Surrogate-model predictions

With ML-estimated r2SCAN+rVV10, we obtain for a tetragonal Sr$_{4}$P$_{2}$O(001)/cubic RbBr(100) stack a work of separation (WoS) of 0.65 J/m².